# ML estimates (not calculations)

Fd-3m ZrMo2(100) on Fdd2 Y3Ge5(010) / ML-r2SCAN+rVV10 (remark: this method failed a lab check) / W_sep 3.62 J/m2
Be5NpN5 (C2/m) / ML-DFT-r2SCAN / ΔEf -1.15 eV/atom
Rb14Mn7Ag8BiF46 (P-1) / ML-r2SCAN+U, with HSE06's ε∞ / static dielectric constant ε0 8.3
MgGeAsP (Cc), germanium-on-magnesium antisite defect (GeMg) / ML-DFT-HSE06 (remark: further charges may be stable) / transition level ε(0/+1) measured from the VBM 1.21 eV